Output of a DFT surrogate for known or invented materials (not first-principles results)

[ML-r²SCAN+rVV10] Pb (111)/HfSi (111) (remark: this method failed a lab check): reversible work per unit area to separate the interface into two free surfaces = 1.38 J m⁻²
[ML-r²SCAN+rVV10] Ca (001)/quartz-type GeO2 (0001) (remark: this method failed a lab check): reversible work per unit area to separate the interface into two free surfaces = 2.90 J m⁻²